Surrogate-model predictions

CaCu5-type YCo5(10-10)/α-MoB(001) by estimated r2SCAN+rVV10 -> separation work 4.52 J/m2
P4/mcc NbTe4(100) on I4/mmm Sr4As2O(001) by estimated r2SCAN+rVV10 (remark: this method failed a lab check: work of separation) -> separation work 0.9 J/m2
cubic FeCo(110)/C49 ZrSi2(010) by estimated r2SCAN+rVV10 -> separation work 4.65 J/m2
cubic LaZn(110)/rhombohedral NdAlO3(0001) by estimated r2SCAN+rVV10 (remark: this method failed a lab check: work of separation) -> separation work 1.69 J/m2
pyrite-type CuS2(110)/rhombohedral NiS(02-21) by estimated r2SCAN+rVV10 -> separation work 0.98 J/m2
Al3Sc(111) on Mo2C(101) (ζ-Fe2N structure) by estimated r2SCAN+rVV10 (remark: this method has passed no lab check, and failed one on pairs that react) -> ideal work of separation (W_sep) 3.45 J/m2
Pb(111) on Hf-ended SrHfO3(101) (orthorhombic perovskite structure) by estimated r2SCAN+rVV10 (remark: this method failed a lab check: a work of adhesion's change between two substrates) -> ideal work of separation (W_sep) 0.62 J/m2
orthorhombic Ni2Ge(100)/fcc Pt(111) by estimated r2SCAN+rVV10 -> separation work 3.61 J/m2
fcc Au(100)/cubic SrCl2(111) by estimated r2SCAN+rVV10 (remark: this method failed a lab check: work of separation) -> separation work 0.44 J/m2
cubic LuPd(110)/hexagonal Pd2Si(10-10) by estimated r2SCAN+rVV10 -> separation work 3.26 J/m2
Fm-3m Pb(110) on Fm-3m Co(100) by estimated r2SCAN+rVV10 -> separation work 2.36 J/m2
P-3m1 MgI2(0001) on F-43m BAs(110) by estimated r2SCAN+rVV10 -> separation work 0.21 J/m2